Q: What does ML-r2SCAN+rVV10 give for RbTlO (space group P-1) (300 K)?
A: The lattice thermal conductivity without isotope scattering is 1.19 W/m-K.

Task: estimate the ML-r2SCAN result for GdSiBO5 (space group P21/c).
Answer: r2SCAN-BTE orientationally averaged lattice thermal conductivity at room temperature in the isotopically pure limit 6.6 W/m-K